Estimates, from a fitted model

# ML-estimated band gap [electronvolts]; ML-estimated average atomic volume [Å³]
GaTe₆Y₃ (Cmc2₁, #36) | 1.02 32
Sr2ZnO2Ag0.05Cu1.95Se2 | 2.20 16.9
Cs₄F₆Pb | 5.56 26
Ca2NI | 2.86 23
Ti₂Tl₄O₀.₀₃S₁₀.₉₇ | 1.53 25
K3B6Ru2BrO14 | 2.13 13.4
Sr₁.₉Cd₀.₁WO₅ | 3.93 13.7
Mg₀.₆Ni₀.₄GeN₂ | 2.89 11.4
FNa₃Nb₂Se₁₁ | 1.53 25
Cr₃Li₂Mg₂O₁₂ | 2.49 12.5
AsKS₄Sn | 2.11 27
Hg₃Bi₂S₁.₅₈O₀.₄₂Cl₈ (C2/m, #12) | 3.19 26
EuFe₃O₁₂Y₄ (C2, #5) | 2.14 12.6
AlSb₀.₀₂N₀.₉₈ | 5.24 10.6
Ag₂CoS₂ | 0.77 17.2
AgS₄YZr | 1.83 23